Approximate values from a learned model for possibly hypothetical materials (not simulated directly):

Calculations on amorphous Mg65Mo16Hf15Si4 oxide with ML-r²SCAN+rVV10 (remark: a learned potential made the glass) yield a Young's modulus of 115 GPa.